Approximate values: calculated results with some random noise added.

The table lists the approximate hybrid DFT (HSE06) (1+/0) donor level above the valence band for a F–Zn defect pair (Fᵢ–Zn_In) in c-diindium trioxide (remark: Zn_In–F_i(+1) can rearrange into a lower defect; Zn_In–F_i(0) can rearrange into a lower defect; the host may rearrange around Zn_In–F_i(0); Zn_In–F_i can rearrange into a lower defect) as about 0.6 eV.
Entry for Au on Si's site next to interstitial vanadium (V, which isn't a vacancy) in diamond cubic Si (Fd-3m): approximate hybrid DFT (HSE06) (1+/0) donor level above the valence band = about -0.04 eV.
Density functional theory with approximate hybrid DFT (HSE06) puts the (4+/2+) transition level above the valence band for a Ca–C defect pair (Ca_Ga–C_N) in gallium mononitride (remark: C_N–Ca_Ga(+4) may not be converged) at 0.80 eV.
The (2+/0) transition level above the valence band that approximate hybrid DFT (HSE06) assigns to a strontium–oxygen divacancy (V_Sr–V_O) in tetragonal strontium titanium trioxide (remark: sensitive to the host's soft mode; the perfect host can distort, which the reference lacks; the host may rearrange around v_O–v_Sr(+2)) is 0.61 eV.
In this work, the (3+/2+) triple donor level above the valence band for N on O's site next to Si on In's site in bixbyite In2O3 (Ia-3) (remark: the host may rearrange around N_O–Si_In(+2)) at the approximate hybrid DFT (HSE06) level is 1.5 eV.
When La on Hf's site next to Ta on Hf's site in HfO2 (Pca21) is treated with approximate DFT (r2SCAN), the (1−/3−) transition level above the valence band is 4.4 eV.
Checked the approximate PBE0 (1−/2−) double acceptor level above the valence band for C on N's site next to a vacancy of N in β-Si3N4 (P63/m) and got about 3.9 eV.
Within approximate PBE0, the (1−/2−) double acceptor level above the valence band for a B–B defect pair (B_Si–B_Si) in sinoite (disilicon dinitride oxide) comes to 3.08 eV.
Within approximate PBE0, the (2+/1+) double donor level above the valence band for a S atom occupying an O lattice site in hexagonal germanium(IV) oxide (remark: the host may rearrange around S_O(+2)) comes to about 1.3 eV.
When a Zn–Ti defect pair (Zn_Al–Ti_Al) in corundum (aluminum(III) oxide) is treated with approximate hybrid DFT (HSE06), the (0/1−) acceptor level above the valence band is about 4.63 eV.
The approximate DFT (r2SCAN) result for the (0/1−) acceptor level above the valence band of a vacancy–N defect pair (V_C–N_C) in 3C-carborundum is 1.79 eV.
For a Sc–Mg defect pair (Sc_Hf–Mg_Hf) in baddeleyite-type hafnium(IV) oxide (remark: the host may rearrange around Mg_Hf–Sc_Hf(+1)), the (1+/0) donor level above the valence band at the approximate hybrid DFT (HSE06) level of theory is about 0.23 eV.
With exchange and correlation described by approximate DFT (r2SCAN), the (6+/4+) transition level above the valence band for a S atom occupying an O lattice site in bixbyite diindium trioxide (remark: the host may rearrange around S_O(+6); S_O(+6) may not be converged; the host may rearrange around S_O(+4); S_O(+4) may not be converged) is about -0.4 eV.
Modelling a tin–oxygen divacancy (V_Sn–V_O) in rutile tin(IV) oxide (remark: v_O–v_Sn can rearrange into a lower defect) with approximate DFT (r2SCAN), one finds that the (1−/2−) double acceptor level above the valence band is about 0.84 eV.
System: La on Hf's site next to Ta on Hf's site in HfZrO4 (Pc, an ordered alloy) (remark: some electrons of La_Hf–Ta_Hf(-4) may be the host's own; some electrons of La_Hf–Ta_Hf(-5) may be the host's own; La_Hf–Ta_Hf(-5) may not be converged); functional: approximate PBE0; (4−/5−) transition level above the valence band: 5.58 eV.
